Estimates, from a fitted model

Columns: ML-estimated bulk modulus B [GPa]; ML-estimated linear thermal expansion coefficient [10⁻⁶/K]
Cd(BrO3)2 = 25.4, 33.4
Si₂Rh₃ = 217, 10.8
Be₃Al₁.₉₄Cr₀.₀₆Si₆O₁₈ = 174, -0.2
SmH₃ = 78, 13.9
Tl₂BaBr₄ = 17.9, 30.8
Zn(BrO3)2 = 20.8, 35.4
CrF₀.₀₃Cl₁.₉₇ = 22.9, 19.9
NiC₂O₂ = 53, 10.3
YbKGeO₄ = 85, 10.6
Li₈N₂O = 56, 21.8
DyTi2 = 71, 8.7
BiMg₃N = 79, 14.8
Cd₀.₀₁Hg₀.₉₉Te = 42.8, 4.8
AgBr₃Ce = 27.5, 21.9
Be3Al2Ge6O18 = 154, 0.8
Zr₀.₉₂Se₀.₅Te₀.₅ = 103, 10.6
Pt₂Ni₁₁Zr₆ = 175, 10.7
Zr₂.₅₅Sc₀.₄₅Ge₂ = 123, 9.9
GaLiCl₄ = 13.7, 25.7
Ta₀.₃₉Ti₀.₆₁B₂ = 268, 6.0
Y2CoC (P63/mmc) = 91, 8.4
Hf0.69Zr0.31SiO4 = 239, 3.2
TiCe = 44.9, 8.7
Gd₁.₉₄Y₀.₀₆O₃ = 134, 9.0
YbMg₁.₉₈Mn₀.₀₂Bi₂ = 37.7, 14.8
NiRuBrN2O13 = 18.5, 22.9
MoGa₂O₆ = 179, 8.5
NaC₁₀ = 103, 12.3
Gd₂C₅ = 99, 10.5
Fe₄CaAs₁₂ = 120, 11.8
Mn₀.₈₇Co₀.₁₃ (No. 225) = 114, 15.9
CeCu₁.₃₄₂Au₀.₈₅₈Ge₂ = 98, 14.8